MgSb2 (P3112); ML-r2SCAN+rVV10 and r2SCAN; strongest infrared line's intensity: 149 km/mol